Estimates, from a fitted model

# ML-estimated band-gap energy [eV]; ML-estimated linear thermal expansion coefficient [10⁻⁶ K⁻¹]; ML-estimated highest zone-centre phonon frequency [cm⁻¹]; ML-estimated modulus of rigidity [gigapascals]; ML-estimated thermal conductivity [W m⁻¹ K⁻¹]
Ga3LuS6: 2.95, 9, 410, 25, 1.5
Ba2.76Ca0.24Ge6N2O12: 4.42, 9, 950, 39, 2.3
AlK3N2: 1.84, 23, 690, 18, 2.4
CsPbBr2.47Cl0.53: 2.47, 31, 140, 7.6, 0.28
Be0.75Cd0.25S: 4.10, 7.3, 590, 44, 8
GeCdN2: 2.24, 4.7, 810, 76, 21
Sr6AlCd3SbP6: 1.42, 13, 340, 31, 1.1
CsPRb2: 1.05, 38, 150, 6.3, 0.59
V0.05Ge1.95Br: 1.26, 20, 290, 13, 1.8
TiAg0.04Tl0.96Se2: 0.59, 17, 290, 20, 1.1
KPS6: 2.88, 29, 640, 7.6, 1.2
Br17Co3Cs3Li6Mn: 3.21, 29, 300, 7.6, 0.73
Rb3Se7: 1.58, 34, 250, 8, 0.69
Zr3H20C4Br9N5: 3.02, 26, 3100, 9, 1.4
BiCsOS: 1.97, 24, 590, 11, 0.71
Ga2S6SiSn: 2.45, 10, 580, 18, 1.1